1. Mg2B24C [P-4n2, No. 118], P on the C site (PC): ML-hybrid DFT (HSE06) (remark: further charges may be stable) transition level above valence band (0/-1) 3.15 eV
2. film of Bi(0001) on Ta3N5(110) (pseudobrookite structure): ML-r2SCAN+rVV10 with HSE06 band edges electron barrier 0.46 eV
3. GaBiBa2O6 [I4/m, No. 87]: ML-DFT (r2SCAN) energy of formation -2.17 eV/atom
4. MgBe4CN2 [P63/mmc]: ML-DFT (r2SCAN) mean electron mass 0.48 m_e
5. Au3Pd4Co3Mg2Sr2 [C2, No. 5]: ML-DFT (r2SCAN) plasma frequency 3.04 eV
6. a-Al-W-O-N (cation ratio Al:W = 61:39, N/(N+O) = 0.42): ML-r2SCAN+rVV10 (remark: a learned potential made the glass) Young's modulus 139 GPa
7. Ir2SrP2 [I4/mmm, No. 139]: ML-DFT (r2SCAN) phonon-limited resistivity at 300 K 45.5 μΩ cm
8. CoNa4SiO6 [C2, No. 5]: ML-r2SCAN+U hole mass 5.3 m_e